Rough figures, taken from calculations and perturbed at random.

The approximate PBE0 value of the (1-/2-) thermodynamic transition level above the valence band edge for C on N's site next to a vacancy of O in Si2N2O (Cmc21) is about 6.6 eV.
When the Ga_{Si}-P_{Si} associate in α-quartz silica (P3_221, No. 154) is treated with approximate PBE0, the (1+/0) thermodynamic transition level above the valence band edge is about 0.8 eV.
The grain boundary segregation free energy obtained with approximate r2SCAN for the Cu host with Rh solute at T = 750 K is 0.1 eV.
Applied to a Σ11(332) grain boundary in Cu with S in hole 1 and C in hole 3 and its roomy atom taken out and S for its tight atom, approximate r2SCAN gives the segregation energy normalized by the number of defects as about -0.89 eV.
The short answer is that the approximate HSE06 (0/2-) thermodynamic transition level below the conduction band edge for Sc on Si's site next to interstitial H in 4H-SiC (P63mc) is 0.86 eV.
The approximate r2SCAN data give the unrelaxed W_ad for a Pb3Sn/ZrO2 stack (remark: a learned potential made the glass) as about 0.1 J/m².
Estimated (0/1-) thermodynamic transition level above the valence band edge for the Y_{Zr}-Y_{Zr} associate in ZrSiO4 (zirconium silicate) (I4_1/amd, No. 141) (approximate r2SCAN): -0.18 eV.
Method: approximate HSE06 + spin-orbit coupling; property: valence band step from Hg0.125Cd0.875S0.9375Te0.0625 to ZnS0.25Te0.75; structure: the ZnTe0.75S0.25/Hg0.125Cd0.875S0.9375Te0.0625 heterojunction on a (001) InP substrate; value: 0.81 eV.
Turning to the C_{N}-Y_{Al} associate in w-aluminum nitride, the approximate HSE06 metastable (3+/2+) thermodynamic transition level above the valence band edge amounts to about 1.48 eV.
If you need the 3D migration energy E_m (upper bound) for F migration by the interstitial mechanism in Ru (P63/mmc, hcp), approximate r2SCAN gives about 1.11 eV.
Density functional theory with approximate r2SCAN puts the migration barrier in the (0 0 1) plane for migration of the Pd interstitial in YOF (yttrium oxyfluoride) (R-3m, No. 166, rhombohedral, neutral) at 1.4 eV.
The short answer is that the approximate HSE06 metastable (3+/2+) thermodynamic transition level below the conduction band edge for the C_{O}-W_{Hf} associate in HfZrO4 (HZO) (Pc, No. 7, long-range-ordered alloy) is about 3.15 eV.
The predicted pair binding energy (positive if bound) for (Ge_{Ga}–H_{i}) (q = +2) from Ge_{Ga} (q = +1) + H_{i} (q = +1) for the Ge_{Ga}-H_{i} associate in monoclinic gallium oxide, using approximate HSE06, is 0.1 eV.
